These calculated values have been blurred a little, so none is exact.

In this work, the unrelaxed interfacial separation energy per unit area for crystalline MoVN₂ in contact with a-ZrO₂, with 4.5 O/nm² at the interface (remark: a learned potential made the glass) at the approximate r²SCAN level is 4.09 J/m^2.
Within the approximate r2SCAN+rVV10 approximation, the unrelaxed separation energy per unit area for ML α-In₂Se₃ (tetrahedral indium down) in contact with nickel monoaluminide (110) takes the value about 0.80 J/m^2.
This section concerns largely disordered AuHf in contact with a-Al₂O₃, with 7 O/nm² at the interface (remark: a learned potential made the glass), whose unrelaxed interfacial separation energy per unit area in approximate r²SCAN is 3.71 J/m^2.
In the case of largely disordered CaW on amorphous Al2O3 with 2 O/nm² between them (remark: a learned potential made the glass), the unrelaxed interfacial separation energy per unit area from approximate r²SCAN is 3.3 J/m^2.
Entry for largely disordered Zr₃Ca in contact with a-Al₂O₃, with 4.5 O/nm² at the interface (remark: a learned potential made the glass): approximate r²SCAN unrelaxed interfacial separation energy per unit area = 3.05 J/m^2.
